Estimated by a model fitted to DFT

formula; method; remark; work of separation [J/m^2]
F-43m SiGe (110) covered by Pm-3m YB6 (110); ML-r2SCAN+rVV10; this method failed a lab check: work of separation; 2.79
P2_1/m In6S7 (001) covered by I4/mmm NbGa3 (001); ML-r2SCAN+rVV10; this method failed a lab check: work of separation; 1.36
P-4m2 AlGaAs2 (001) [zincblende (100)] covered by Pnnm FeP2 (101); ML-r2SCAN+rVV10; -; 1.61
Fd-3m LaMg2(111) on R-3c PrAlO3(0001); ML-r2SCAN+rVV10; this method failed a lab check: work of separation; 1.41
Fm-3m Ag(100) on P63/mmc MoSe2(0001); ML-r2SCAN+rVV10; this method failed a lab check: work of separation; 0.87
Pm-3m LaZn(110) on I4/mmm Gd2BiO2(103); ML-r2SCAN+rVV10; -; 1.68
Amm2 BaTiO3(100) on P63/mmc YSF(10-10); ML-r2SCAN+rVV10; -; 0.65
Fm-3m DyH2 (111) covered by Fm-3m Pt (100); ML-r2SCAN+rVV10; -; 3.96
Pmmn Cu3Ge(100) on Pm-3m ErMg(111); ML-r2SCAN+rVV10; -; 2.64
Pm-3m ZrRh3(111) on Pm-3m NbIr3(110); ML-r2SCAN+rVV10; -; 4.86
W (110)/PbF2 (111) interface; ML-r2SCAN+rVV10; this method failed a lab check: a work of adhesion's change between two substrates; 1.07
Ni (001)/Sr2TiO4 (001) interface; ML-r2SCAN+rVV10; this method failed a lab check: a work of adhesion's change between two substrates; 1.19
P4/mmm MnGa (001) covered by I4/mcm Hf2Ge (112); ML-r2SCAN+rVV10; -; 3.46
P-3m1 MgBe2N2 (0001) covered by Pnma SnS (100); ML-r2SCAN+rVV10; -; 0.38
F-43m TiCoSb (110) covered by F-43m InAs (100); ML-r2SCAN+rVV10; -; 2.11
Al(111) on MgAl2O4(001) (spinel structure); ML-r2SCAN+rVV10; this method failed a lab check: a work of adhesion's change between two substrates; 0.48
Fd-3m NdMg2 (111) covered by Cmcm NiB (110); ML-r2SCAN+rVV10; -; 3.39
Sr(001) on W2B(101) (CuAl2 structure); ML-r2SCAN+rVV10; this method has passed no lab check, and failed one on pairs that react; 2.19
P-3m1 TiSe2 (0001) covered by Fm-3m Co (110); ML-r2SCAN+rVV10; -; 1.41
P4/mmm PdHg (101) covered by Fm-3m Cu (110); ML-r2SCAN+rVV10; -; 2.55
Cmcm Hf3AlN(010) on Cmcm InI(001); ML-r2SCAN+rVV10; this method failed a lab check: work of separation; 1.83
P6/mmm ZrB2(0001) on Fm-3m Mg2Sn(111); ML-r2SCAN+rVV10; this method failed a lab check: work of separation; 1.94
Ccce AuSn4 (001) covered by P4/nmm InBi (001); ML-r2SCAN+rVV10; -; 0.58
Pm-3m NbO(110) on Pmmn Cu3Sn(100); ML-r2SCAN+rVV10; -; 1.52